Estimates for ideal, clean interfaces

brookite-type TiO2(001)/Pt3Sn(111) interface by estimated r2SCAN+rVV10 (remark: this method failed a lab check: a work of adhesion's change between two substrates) => work of separation W_sep 1.1 J m⁻²
Pm-3n W(100) on Pca21 ZrO2(100) by estimated r2SCAN+rVV10 (remark: this method failed a lab check: work of separation) => work of separation W_sep 2.9 J m⁻²
HfGeO4(112)/Sb(0001) interface by estimated r2SCAN+rVV10 (remark: this method failed a lab check: a work of adhesion's change between two substrates) => work of separation W_sep 0.4 J m⁻²
hexagonal MoN(10-11) on tetragonal Pd4Se(100) by estimated r2SCAN+rVV10 => work of separation W_sep 3.1 J m⁻²